# Values estimated by a neural network

Q: What does ML-r2SCAN+U give for the (010) surface of Mg2Mo3O8 in Pc (from the bulk band edges)?
A: The ionization potential is 6.1 eV.

Task: estimate the ML-r2SCAN+rVV10 with HSE06 band edges result for the SiC(110) (F-43m)/As2Te3(0001) (R-3m) heterointerface.
Answer: valence band step from the substrate to the film -1.1 eV

Q: What does ML-DFT-r2SCAN give for Hf7Zr14SnB3O48 in Cm, monoclinic?
A: The B0 is 192 GPa.

Task: estimate the ML-HSE06 + spin-orbit coupling result for the interface of MgSe with MgS0.25Se0.6875Te0.0625, pseudomorphic on CdS0.5625Se0.4375(001) (remark: this method failed a lab check).
Answer: valence band step from the second layer to the first layer -0.3 eV

Task: estimate the ML-r2SCAN+rVV10 with HSE06 band edges result for the ZrO2(11-1) (P2_1/c)/SrS(100) (Fm-3m) heterointerface.
Answer: valence band step from the substrate to the film -1.9 eV

Task: estimate the ML-r2SCAN with HSE06's shift result for amorphous Si-Al-B-O (cation ratio Si:Al:B = 64:22:14) (remark: a learned potential made the glass; this method failed a lab check).
Answer: predicted optical band gap Eg from the Tauc plot 7.1 eV

Task: estimate the ML-DFT-r2SCAN result for non-crystalline Si0.69Mg0.31O1.29N0.26 (remark: a learned potential made the glass).
Answer: static dielectric constant 6.7

Task: estimate the ML-r2SCAN+rVV10 result for Au6H6IKSe4Ru in P2_1/c, monoclinic.
Answer: shear modulus 8 GPa

Task: estimate the ML-DFT-r2SCAN result for Y4ScNb9B8Os6 in Imma, orthorhombic.
Answer: enthalpy of formation -0.6 eV/atom

Task: estimate the ML-DFT-r2SCAN result for the (11-20) surface of MnNaGa in P63/mmc.
Answer: γ_surf 0.7 J/m^2

Q: What does ML-r2SCAN with HSE06 band edges give for a substitutional Mn impurity at the Sc site in Sc4C3 in I-43d, cubic (remark: further charges may be stable)?
A: The (+/0) defect level above the top of the valence band is 0.2 eV.

Task: estimate the ML-r2SCAN+rVV10 result for amorphous La84Sb16 oxynitride with 22% N (remark: a learned potential made the glass).
Answer: gravimetric density 6.1 g/cm^3

Q: What does ML-DFT-r2SCAN give for SrAuIn in P-62m, hexagonal?
A: The enthalpy of formation is -0.7 eV/atom.

Q: What does ML-r2SCAN with HSE06 band edges give for Cl on O's site in GeSiO4 in P3121 (in the growth that favours it most) (remark: further charges may be stable)?
A: The formation energy ΔEf with the Fermi level at the center of the bandgap is 1.5 eV.

Task: estimate the ML-r2SCAN+rVV10 with HSE06 band edges result for P6/mmm YSi2(10-10) on I4/mmm Sr2ZnN2(110) (remark: this method failed a lab check).
Answer: ΦBn 0.1 eV

Task: estimate the ML-DFT-r2SCAN result for Nb2P5 in Pnma, orthorhombic.
Answer: shear modulus 94 GPa

Task: estimate the ML-DFT-r2SCAN result for the (100) surface of NaMnGe2O6 in C2/c (from the bulk band edges).
Answer: ionization potential 4.9 eV

Task: estimate the ML-DFT-r2SCAN result for crystalline Nb3Ta on amorphous Al2O3 (remark: a learned potential made the glass).
Answer: ideal work of separation with unrelaxed surfaces 3.1 J/m^2

Task: estimate the ML model of a dielectric-dependent hybrid + spin-orbit coupling result for the interface of Ba0.5Ca0.5Hf0.25Sn0.75O3 with Ba0.5Pb0.5TiO3, pseudomorphic on Ba0.5Pb0.5TiO3(001) (remark: this method failed a lab check).
Answer: valence band step from the second layer to the first layer -1.6 eV

Task: estimate the ML-r2SCAN+rVV10 result for Zr2SnO6 in Pc.
Answer: enthalpy of formation -3.1 eV/atom

Task: estimate the ML-DFT-HSE06 result for C12H18B2Se in R3.
Answer: predicted electronic band gap 5.0 eV

Task: estimate the ML-DFT-HSE06 result for a substitutional C impurity at the O site in Ca2(Se2O5)(SeO3) in P-1, triclinic (remark: further charges may be stable).
Answer: (0/-) defect level above the top of the valence band 3.3 eV

Task: estimate the ML-DFT-r2SCAN result for Ti2RhIrSe8 in P2/m, monoclinic.
Answer: enthalpy of formation -0.8 eV/atom

Task: estimate the ML-DFT-r2SCAN result for the (001) facet of TiNbSi in Fddd, orthorhombic.
Answer: work function 4.1 eV